Values estimated by a neural network.

ML-DFT-r2SCAN run on Ca3Mn on amorphous SiO2 (remark: a learned potential made the glass; this method failed a lab check) finished: effective work function = 3.0 eV
ML-DFT-r2SCAN run on largely disordered PbW on amorphous HfO2 (remark: a learned potential made the glass; this method failed a lab check) finished: effective work function = 4.1 eV
ML-DFT-r2SCAN run on TaSi deposited on a-Al2O3 (remark: a learned potential made the glass; this method failed a lab check) finished: effective work function = 4.1 eV
ML-DFT-r2SCAN run on Ru3Ti on amorphous HfO2 (remark: a learned potential made the glass; this method failed a lab check) finished: effective work function = 4.2 eV
ML-DFT-r2SCAN run on crystalline HfW deposited on a-HfSiO4 (remark: a learned potential made the glass; this method failed a lab check) finished: effective work function = 4.0 eV
ML-DFT-r2SCAN run on largely disordered La deposited on a-ZrO2 (remark: a learned potential made the glass; this method failed a lab check) finished: effective work function = 3.6 eV
ML-DFT-r2SCAN run on crystalline Ti3SiC4 deposited on a-HfO2, with 4.5 O/nm² at the interface (remark: a learned potential made the glass; this method failed a lab check) finished: effective work function = 3.7 eV
ML-DFT-r2SCAN run on largely disordered CaOs deposited on a-HfO2 (remark: a learned potential made the glass; this method failed a lab check) finished: effective work function = 3.4 eV
ML-DFT-r2SCAN run on crystalline Ru3MoN4 deposited on a-ZrO2, with 4.5 O/nm² at the interface (remark: a learned potential made the glass; this method failed a lab check) finished: effective work function = 5.0 eV
ML-DFT-r2SCAN run on largely disordered RhTa deposited on a-HfO2, with 4.5 O/nm² at the interface (remark: a learned potential made the glass; this method failed a lab check) finished: effective work function = 4.3 eV
ML-DFT-r2SCAN run on ReSi on amorphous ZrO2 with 4.5 O/nm² between them (remark: a learned potential made the glass; this method failed a lab check) finished: effective work function = 4.2 eV
ML-DFT-r2SCAN run on crystalline WRh deposited on a-HfO2 (remark: a learned potential made the glass; this method failed a lab check) finished: effective work function = 4.4 eV
ML-DFT-r2SCAN run on crystalline BiIrN2 deposited on a-ZrO2, with 4.5 O/nm² at the interface (remark: a learned potential made the glass; this method failed a lab check) finished: effective work function = 4.8 eV
ML-DFT-r2SCAN run on AlPd deposited on a-Al2O3 (remark: a learned potential made the glass; this method failed a lab check) finished: effective work function = 4.2 eV
ML-DFT-r2SCAN run on largely disordered Zr3Ni deposited on a-HfO2, with 7 O/nm² at the interface (remark: a learned potential made the glass; this method failed a lab check) finished: effective work function = 3.5 eV
ML-DFT-r2SCAN run on W3Os on amorphous Al2O3 (remark: a learned potential made the glass; this method failed a lab check) finished: effective work function = 4.2 eV
ML-DFT-r2SCAN run on Ir3Zn on amorphous HfO2 (remark: a learned potential made the glass; this method failed a lab check) finished: effective work function = 4.4 eV
ML-DFT-r2SCAN run on Mn3Ir deposited on a-Al2O3 (remark: a learned potential made the glass; this method failed a lab check) finished: effective work function = 4.5 eV
ML-DFT-r2SCAN run on Pt3Ni on amorphous Al2O3 with 2 O/nm² between them (remark: a learned potential made the glass; this method failed a lab check) finished: effective work function = 5.6 eV
ML-DFT-r2SCAN run on crystalline Mo3Ti deposited on a-HfO2 (remark: a learned potential made the glass; this method failed a lab check) finished: effective work function = 3.9 eV
ML-DFT-r2SCAN run on La3Au deposited on a-SiO2 (remark: a learned potential made the glass; this method failed a lab check) finished: effective work function = 3.1 eV
ML-DFT-r2SCAN run on LuLa deposited on a-Al2O3 (remark: a learned potential made the glass; this method failed a lab check) finished: effective work function = 3.4 eV
ML-DFT-r2SCAN run on Lu3Ti on amorphous Al2O3 with 7 O/nm² between them (remark: a learned potential made the glass; this method failed a lab check) finished: effective work function = 3.1 eV
ML-DFT-r2SCAN run on RuV deposited on a-ZrO2 (remark: a learned potential made the glass; this method failed a lab check) finished: effective work function = 4.1 eV
ML-DFT-r2SCAN run on Pd3Al deposited on a-SiO2 (remark: a learned potential made the glass; this method failed a lab check) finished: effective work function = 4.5 eV
ML-DFT-r2SCAN run on AlAu deposited on a-ZrO2, with 7 O/nm² at the interface (remark: a learned potential made the glass; this method failed a lab check) finished: effective work function = 4.0 eV
ML-DFT-r2SCAN run on WTl deposited on a-ZrO2 (remark: a learned potential made the glass; this method failed a lab check) finished: effective work function = 4.1 eV
ML-DFT-r2SCAN run on crystalline Ti3WC4 on amorphous ZrO2 (remark: a learned potential made the glass; this method failed a lab check) finished: effective work function = 4.1 eV
ML-DFT-r2SCAN run on Tl3Zn on amorphous SiO2 (remark: a learned potential made the glass; this method failed a lab check) finished: effective work function = 3.7 eV
ML-DFT-r2SCAN run on Au3N deposited on a-Al2O3 (remark: a learned potential made the glass; this method failed a lab check) finished: effective work function = 4.7 eV
ML-DFT-r2SCAN run on crystalline MoAlN2 deposited on a-ZrO2 (remark: a learned potential made the glass; this method failed a lab check) finished: effective work function = 3.7 eV
ML-DFT-r2SCAN run on largely disordered Fe3Ta deposited on a-ZrO2, with 4.5 O/nm² at the interface (remark: a learned potential made the glass; this method failed a lab check) finished: effective work function = 4.1 eV